Surrogate-model predictions

With estimated r2SCAN+rVV10, we obtain for orthorhombic Nb₅B₆(010) deposited on fcc Ag(100) an ideal work of separation (W_sep) of 2.8 J/m².
Calculations on cubic TiIr₃(100) deposited on cubic PtAl(100) with estimated r2SCAN+rVV10 yield an ideal work of separation (W_sep) of 3.9 J/m².
With estimated r2SCAN+rVV10, we obtain for tetragonal Mo₅Ge₃(110) deposited on cubic CuI(110) (remark: this method failed a lab check: work of separation) an ideal work of separation (W_sep) of 1.4 J/m².
With estimated r2SCAN+rVV10, we obtain for P6/mmm NdGa2(10-11) on Immm V3B4(112) an ideal work of separation (W_sep) of 2.8 J/m².